ML-r2SCAN gives Sc5Al6 (C2/m) an elastic constant (C66) of 66.3 GPa. ML-r²SCAN+U gives Zr6SbAsCl15F15 (R-3c) a transverse sound speed of 1.99 km/s.